Learned estimates of DFT results (not simulated directly)

ML-DFT-r2SCAN run on MgTa4GaC2 (P-6m2, no. 187) finished: permittivity at 633 nm (ε2) = 17.5
ML-DFT-r2SCAN run on SrZn4Ga6 (P-6m2, no. 187) finished: permittivity at 633 nm (ε2) = 32.1